ML-r2SCAN with hybrid band edges gives a Ge0.8Ta0.2O2.1/4H-SiC gate stack (remark: a learned potential made the glass; this method failed a lab check) a conduction-band offset ΔEc (Ge0.8Ta0.2O2.1 relative to 4H-SiC) of 0.43 eV. ML-r2SCAN with hybrid band edges predicts that amorphous Mg1O0.86N0.1 on 4H-SiC (remark: a learned potential made the glass; this method failed a lab check) has a conduction-band offset ΔEc (Mg1O0.86N0.1 relative to 4H-SiC) of -0.79 eV. ML-r2SCAN with hybrid band edges gives a Si0.9Dy0.1O1.19N0.51/GaN gate stack (remark: a learned potential made the glass; this method failed a lab check; 4f levels left out) a conduction-band offset ΔEc (Si0.9Dy0.1O1.19N0.51 relative to GaN) of 3.16 eV. ML-r2SCAN with hybrid band edges predicts that a GexSi1−xO2 (x = 0.7)/Ge gate stack (remark: a learned potential made the glass; this method failed a lab check) has a conduction-band offset ΔEc (Ge0.7Si0.3O2 relative to Ge) of 2.18 eV. ML-r2SCAN with hybrid band edges predicts that a Ta0.7La0.3O2.2/1L-MoSe2 gate stack (remark: a learned potential made the glass; this method failed a lab check) has a conduction-band offset ΔEc (Ta0.7La0.3O2.2 relative to MoSe2) of 1.51 eV. ML-r2SCAN with hybrid band edges gives a Ca0.6Zr0.4O1.4/1L-MoTe2 gate stack (remark: a learned potential made the glass; this method failed a lab check) a conduction-band offset ΔEc (Ca0.6Zr0.4O1.4 relative to MoTe2) of 2.81 eV. ML-r2SCAN with hybrid band edges gives an Al0.7La0.3O0.91P0.39/GaN gate stack (remark: a learned potential made the glass; this method failed a lab check) a conduction-band offset ΔEc (Al0.7La0.3O0.91P0.39 relative to GaN) of 1.70 eV. ML-r2SCAN with hybrid band edges gives a Si0.5Sm0.5O1.27N0.32/Ge gate stack (remark: a learned potential made the glass; this method failed a lab check; 4f levels left out) a conduction-band offset ΔEc (Si0.5Sm0.5O1.27N0.32 relative to Ge) of 2.87 eV. ML-r2SCAN with hybrid band edges predicts that a B0.6Ta0.4O1.9/GaAs gate stack (remark: a learned potential made the glass; this method failed a lab check) has a conduction-band offset ΔEc (B0.6Ta0.4O1.9 relative to GaAs) of 1.57 eV. ML-r2SCAN with hybrid band edges gives a Be0.5Lu0.5O0.76N0.33/GaN gate stack (remark: a learned potential made the glass; this method failed a lab check) a conduction-band offset ΔEc (Be0.5Lu0.5O0.76N0.33 relative to GaN) of 1.40 eV. ML-r2SCAN with hybrid band edges predicts that amorphous Hf0.9Nb0.1O2.05 on 4H-SiC (remark: a learned potential made the glass; this method failed a lab check) has a conduction-band offset ΔEc (Hf0.9Nb0.1O2.05 relative to 4H-SiC) of 0.50 eV. ML-r2SCAN with hybrid band edges predicts that amorphous Ta0.7Y0.3O2.2 on Ge (remark: a learned potential made the glass; this method failed a lab check) has a conduction-band offset ΔEc (Ta0.7Y0.3O2.2 relative to Ge) of 2.00 eV.